Surrogate-model predictions

| Crystal | Space group | System | Method | Migration barrier [eV] |
|---|---|---|---|---|
| rhombohedral yttrium oxyfluoride | R3̄m | Wᵢ migration, q=+6 | estimated r2SCAN meta-GGA | 2.72 |
| fluorite-type calcium fluoride | Fm3̄m | interstitial vanadium diffusion, q=0 | ML-estimated r2SCAN meta-GGA | 1.46 |
| wurtzite beryllium oxide | P6₃mc | migration of the S(O)–V(O) pair, q=+2 | surrogate r2SCAN meta-GGA | 2.62 |
| zircon-type ZrSiO₄ | I4₁/amd | Pdᵢ migration, q=0 | ML-predicted r2SCAN meta-GGA | 0.16 |
| CoSi2 | Fm-3m | Ru migration by the vacancy mechanism, fluorite-type, on Si's site, paired with a vacancy of Si | ML-estimated r2SCAN meta-GGA | 2.23 |
| GeO2 | P3121 | S migration by the interstitial mechanism, α-quartz, charge -2 | ML-predicted r2SCAN meta-GGA | 0.54 |
| rutile titanium dioxide | P4₂/mnm | Iᵢ migration, q=-1 | surrogate HSE06 hybrid DFT | 1.34 |
| 3C-silicon carbide | F4̄3m | migration of the Co(C)–V(C) pair, q=0 | estimated r2SCAN meta-GGA | 4.85 |
| ordered crystalline IGZO | P2/m | Wᵢ migration, q=+3 | ML-estimated HSE06 hybrid DFT | 1.32 |
| β-silicon nitride | P6₃/m | Taᵢ migration, q=0 | surrogate r2SCAN meta-GGA | 1.09 |
| bixbyite indium oxide | Ia3̄ | migration of the Br(O)–V(O) pair, q=+1 | ML-predicted r2SCAN meta-GGA | 2.52 |
| ordered zinc blende InGaAs₂ | P4̄m2 | Siᵢ migration, q=-2 | ML-estimated r2SCAN meta-GGA | 0.77 |
| orthorhombic disilicon dinitride oxide | Cmc2₁ | migration of the C(N)–V(N) pair, q=0 | ML-r2SCAN meta-GGA | 4.58 |
| tetragonal tin monoxide | P4/nmm | Taᵢ migration, q=+2 | surrogate HSE06 hybrid DFT | 1.2 |
| cadmium telluride (CdTe) | - | migration of the N(Te)–V(Te) pair, q=-1 | ML-predicted HSE06 hybrid DFT | 1.99 |
| rutile tin dioxide | P4₂/mnm | Feᵢ migration, q=+2 | ML-r2SCAN meta-GGA | 0.55 |